Estimates, from a fitted model

compound | ML-estimated C_11 [GPa]
AgO6 | 34.4
Li0.98I0.02Cl | 47.8
Mg2Ba0.25Sr0.75FeH8 | 108
Fe0.16Pt0.84 | 307
Rb3Mn3FeF12 | 101
cubic CoAlCu2 (Fm-3m) | 201
Na3CoF5 | 89
HScV | 194
La7NO13 | 181
KLiSe0.06S0.94O4 | 53
In16NiCo7 | 165
tetragonal CaIF (P4/nmm) | 66
FeTl2F5 | 44.0
Ru3Ga | 315
Ce0.66Gd0.34 | 38.4
Be2SnSe3 | 92